Approximate values from a learned model for real and hypothetical materials.

At the ML-DFT-HSE06 level, Ca vacancy in BaCaS2 [C2/m] (remark: further charges may be stable) shows an E(−1/0) - E_VBM of 0.8 eV.
According to ML-DFT-HSE06, Ge at the As position in orthorhombic arsenic(V) oxide (remark: further charges may be stable) has an E(−1/0) - E_VBM of 1.0 eV.
At the ML-r2SCAN+rVV10 with HSE06 band edges level, Zn on In's site in InAl2As3 [I-4m2] (remark: further charges may be stable) shows an E(−1/0) - E_VBM of 0.0 eV.
According to ML-DFT-r2SCAN, the O vacancy in titania [Imma, orthorhombic] (remark: further charges may be stable) has an E(−1/0) - E_VBM of 3.6 eV.
At the ML-r2SCAN with HSE06 band edges level, Mg at the Y position in 4M-yttrium fluoroselenide (remark: further charges may be stable) shows an E(−1/0) - E_VBM of 0.4 eV.
At the ML-r2SCAN with HSE06 band edges level, a Zr antisite on the Ca site in NZP-type calcium zirconium phosphate (remark: further charges may be stable) shows an E(−1/0) - E_VBM of 6.1 eV.
At the ML-r2SCAN with HSE06 band edges level, the Zn vacancy in Zn2Si2SbP3 [C2, monoclinic] (remark: further charges may be stable) shows an E(−1/0) - E_VBM of 0.2 eV.
At the ML-DD-RSH-CAM level, a Te antisite on the Sn site in SnCa2Te4 [Pnma, orthorhombic] (remark: further charges may be stable) shows an E(−1/0) - E_VBM of 1.6 eV.
According to ML-r2SCAN+rVV10 with HSE06 band edges, the S vacancy in PaNiKS3 [Cmcm, orthorhombic] (remark: further charges may be stable) has an E(−1/0) - E_VBM of 1.3 eV.
According to ML-DFT-HSE06, Si at the B position in silver orthoborate [R-3c, rhombohedral] (remark: further charges may be stable) has an E(−1/0) - E_VBM of 1.8 eV.
At the ML-DFT-HSE06 level, a Se antisite on the Sn site in SnMnAg2Se4 [Pmn2_1, orthorhombic] (remark: further charges may be stable) shows an E(−1/0) - E_VBM of 1.0 eV.
According to ML-DFT-HSE06, Ag vacancy in Ag2ZnSiSe4 [I-4] (remark: further charges may be stable) has an E(−1/0) - E_VBM of 0.1 eV.
At the ML-r2SCAN with HSE06 band edges level, the Sn vacancy in Sn4GaInK2 [P2_12_12_1, orthorhombic] (remark: further charges may be stable) shows an E(−1/0) - E_VBM of 0.4 eV.
According to ML-DD-RSH-CAM, the Se vacancy in AlSr2CuSe4 [I-42m, tetragonal] (remark: further charges may be stable) has an E(−1/0) - E_VBM of 2.9 eV.
At the ML-DD-RSH-CAM level, the F vacancy in calcium hexafluorozirconate [Fm-3m, cubic] (remark: further charges may be stable) shows an E(−1/0) - E_VBM of 9.3 eV.
According to ML-r2SCAN with HSE06 band edges, Mg on Y's site in YCoO3 [Pnma] (remark: further charges may be stable) has an E(−1/0) - E_VBM of 0.9 eV.
According to ML-DFT-HSE06, Al on Ti's site in Ti3Sn7O20 [Cmmm] (remark: further charges may be stable) has an E(−1/0) - E_VBM of 0.5 eV.
At the ML-r2SCAN with HSE06 band edges level, a N antisite on the Al site in Al2Sn3N6 [R-3c, rhombohedral] (remark: further charges may be stable) shows an E(−1/0) - E_VBM of 2.0 eV.
At the ML-r2SCAN with HSE06 band edges level, Se vacancy in CaHfSiSe5 [C2/c] (remark: further charges may be stable) shows an E(−1/0) - E_VBM of 1.9 eV.
At the ML-DFT-HSE06 level, interstitial H in RbLiMoO4 [Cc] (remark: further charges may be stable) shows an E(−1/0) - E_VBM of 5.2 eV.
At the ML-DFT-HSE06 level, an Al antisite on the Cu site in cuprous aluminate [R-3m, rhombohedral] (remark: further charges may be stable) shows an E(−1/0) - E_VBM of 3.1 eV.
At the ML-DD-RSH-CAM level, B at the Si position in Cu2SiSe3 [Cc, monoclinic] (remark: further charges may be stable) shows an E(−1/0) - E_VBM of 0.2 eV.
According to ML-r2SCAN+rVV10 with HSE06 band edges, Fe on Sb's site in Ga4GeSb2Te [I-42m] (remark: further charges may be stable) has an E(−1/0) - E_VBM of 0.1 eV.
According to ML-r2SCAN with HSE06 band edges, Cr at the Cu position in copper germanium selenide [Cc, monoclinic] (remark: further charges may be stable) has an E(−1/0) - E_VBM of 0.5 eV.
According to ML-DFT-HSE06, Zr on Tm's site in LaTm7O12 [C2/c] (remark: further charges may be stable; 4f levels left out) has an E(−1/0) - E_VBM of 5.4 eV.
At the ML-DFT-HSE06 level, Li on Mg's site in Ca2Mg2GeSi [P4mm] (remark: further charges may be stable) shows an E(−1/0) - E_VBM of 0.0 eV.
According to ML-r2SCAN with HSE06 band edges, N on Sb's site in NbFeSb [F-43m] (remark: further charges may be stable) has an E(−1/0) - E_VBM of 0.7 eV.
At the ML-r2SCAN with HSE06 band edges level, Ti at the Al position in Al2La4O9 [P2_1/c, monoclinic] (remark: further charges may be stable) shows an E(−1/0) - E_VBM of 5.2 eV.
According to ML-DFT-HSE06, Sb on Ge's site in Mg2GeO4 [Imma] (remark: further charges may be stable) has an E(−1/0) - E_VBM of 4.4 eV.
At the ML-r2SCAN with HSE06 band edges level, Sb vacancy in LaPtSb [F-43m] (remark: further charges may be stable) shows an E(−1/0) - E_VBM of 0.5 eV.
According to ML-r2SCAN+rVV10 with HSE06 band edges, Cl at the Se position in Cd7MgSe8 [F-43m, cubic] (remark: further charges may be stable) has an E(−1/0) - E_VBM of 2.1 eV.
At the ML-DFT-HSE06 level, an Al antisite on the N site in Al3ScN4 [Cm, monoclinic] (remark: further charges may be stable) shows an E(−1/0) - E_VBM of 3.6 eV.